About these data: all values are estimated by a machine-learned model of the named method and are neither calculated nor measured. Some random noise has been added.

As for Ta(110) on Nb2O5(111) (B-type pentoxide structure) with 5.0 S atoms per square nanometre where the two meet (remark: this method failed a lab check: a work of adhesion's change between two substrates), the relaxed interfacial work of separation with ML-estimated r2SCAN+rVV10 comes out at 0.33 J/m².
At the ML-estimated r2SCAN+rVV10 level, the relaxed work of separation (impurity left on the energetically preferred surface) for the Be(0001)/B-ended aluminium diboride-type TaB2(0001) boundary decorated with O impurities at 1.0e15 cm⁻² (remark: this method has passed no lab check, and failed one on pairs that react) is about 1.8 J/m2.
As for Na(110) on TiO2-ended cubic perovskite-type SrTiO3(001) with 1.2e15 atoms/cm² of S trapped beneath the film (remark: not checked against measurements), the interfacial work of separation with ML-estimated r2SCAN comes out at about 0.4 J/m2.
What does ML-estimated r2SCAN+rVV10 give for the work of separation (relaxed separated slabs minus the joined interface, per unit area, with the impurity on its preferred side) of the Ni(001)/TiO2(110) (rutile structure) boundary decorated with 6.5e14 N atoms per square centimetre (remark: this method failed a lab check: a work of adhesion's change between two substrates)? 0.39 J/m².
The separation energy per unit area (after relaxation, impurity kept on the side that minimizes the energy) obtained with ML-estimated r2SCAN+rVV10 for CoAl(110) on ZrO2(-111) (baddeleyite structure) with N at 0.54 monolayer coverage trapped beneath the film (remark: this method failed a lab check: a work of adhesion's change between two substrates) is 2.0 J/m2.
The predicted film-substrate work of separation (including relaxation, with the impurity remaining on the surface where it is more stable) for the interface between Ta(110) and rock salt-type NaCl(001) containing 7.1 atoms/nm² of O (remark: this method failed a lab check: a work of adhesion's change between two substrates), using ML-estimated r2SCAN+rVV10, is 0.4 J/m².
ML-estimated r2SCAN work of separation for Bi(0001) in contact with monoclinic tungsten trioxide-type WO3(001) across an interface containing S at 12.0 atoms per nm² (remark: not checked against measurements): 0.01 J/m2.
For the work of separation (relaxed separated slabs minus the joined interface, per unit area, with the impurity on its preferred side) of an interface holding 4.8 P atoms per square nanometre between Ag(111) and VN(001) (rock salt structure) (remark: this method has passed no lab check, and failed one on pairs that react), ML-estimated r2SCAN+rVV10 yields about 1.15 J/m².
As for an interface holding an amount of S equivalent to 0.88 ML between Pt3Sn(111) and MgF2(101) (rutile structure) (remark: not checked against measurements), the work of separation (relaxed separated slabs minus the joined interface, per unit area, with the impurity on its preferred side) with ML-estimated r2SCAN comes out at 0.01 J/m².
For Na(110) on fluorite-type SrF2(111) with 1/2 ML of Cr between them (remark: not checked against measurements), the relaxed work of separation expected from ML-estimated r2SCAN is about 0.5 J/m².
For a system consisting of a film of Ir(001) on anti-CdI2-type Nb2C(01-11) with 0.17 ML of Cr at the interface (remark: not checked against measurements), the ML-estimated r2SCAN impurity-modified work of separation is 4.2 J/m².
The ML-estimated r2SCAN+rVV10 functional places the relaxed adhesion energy (work per area to split the interface, minimized over which surface keeps the impurity) for Pt(001) on Pd-ended PdCoO2(0001) (delafossite structure) with 6.1e14 atoms/cm² of N trapped beneath the film (remark: this method has passed no lab check, and failed one on pairs that react) at 3.44 J/m2.
For Sc-ended aluminium diboride-type ScB2(0001) covered first with 2.6e14 atoms/cm² of N and then with Cu(111) (remark: this method has passed no lab check, and failed one on pairs that react), the film-substrate work of separation (including relaxation, with the impurity remaining on the surface where it is more stable) expected from ML-estimated r2SCAN+rVV10 is 3.1 J/m2.
For Ir(111) on corundum-type In2O3(0001) with 1.1e15 atoms/cm² of C trapped beneath the film (remark: not checked against measurements), ML-estimated r2SCAN gives the work of separation as 1.44 J/m2.
